- Fr2NaGdCl6 (Fm-3m): ML-r²SCAN+rVV10 magnetic moment 0.697 Bohr magnetons per atom
- Ba2Sr6Al4Br3ClO12 (P4/nmm): ML-r2SCAN estimated direct band gap 4.16 eV
- Ga(IO3)3 (Aem2): ML-r2SCAN zone-center wavenumber νLO of the highest longitudinal mode 851 cm⁻¹
- Rb2Zn8As3P3 (Pmm2): ML-HSE06 estimated Eg^SOC 0.85 eV
- Zn2GeO4 (Imma): ML-r2SCAN vibrational contribution to the free energy at 1000 K -208 meV/atom
- VCu2Ag (P4/mmm): ML-r2SCAN density 8.72 g/cc
- Mg4P2Te (Fd-3m): ML-r²SCAN+rVV10 shifted to the HSE06 gap real refractive index (589 nm) 2.72
- KMgTc2O8 (C2/m): ML-r²SCAN+U electronic density of states at the Fermi level N(EF) 0.380 per eV per atom
- KAg3Mg(CN)6 (P312): ML-r2SCAN electron eff. mass (ab plane) 0.62 m_e
- In8SbAs7 (F-43m): ML-r²SCAN+rVV10 vibrational contribution to the free energy at 100 K 19.3 meV/atom
- KCaPSe4 (P21/m): ML-r²SCAN+rVV10 shifted to the HSE06 gap ideal PCE at 0.5 μm absorber thickness (direct transitions only) 5.8 %
- Li3Cu2AuF15 (P-1): ML-r2SCAN estimated Eg^SOC 0.26 eV
- Y4Te7 (P-42m): ML-r²SCAN+rVV10 magnetic moment 0.000 Bohr magnetons per atom
- NiPdF5 (P-1): ML-r²SCAN+U shifted to the HSE06 gap ideal PCE at 0.5 μm absorber thickness (direct transitions only) 8.4 %
- Hg2Ti3O8 (P63mc), evaluated at temperature T = 300 K: ML-r²SCAN+U percent of heat-carrying phonon scattering due to four-phonon processes 14.0
- Y4Pd3Ga (Pmm2): ML-r2SCAN σ_abs/V for a small spherical nanoparticle in water at λ = 700–1350 nm 5.98 μm²/μm³